Estimates for ideal, clean interfaces

Q: What does surrogate r²SCAN+rVV10 give for P4/mmm Ba2Nb5O9(001) on P4/mmm NbRu(111)?
A: The work of separation W_sep is 2.77 J/m2.